Estimates from a network trained on simulations for known or invented materials:

According to ML-DFT-HSE06, the (10-10) surface of Zn2Ni3O8 (space group P63mc) (from the bulk band edges) has an E$_{vac}$ − E$_{VBM}$ of 8.2 eV.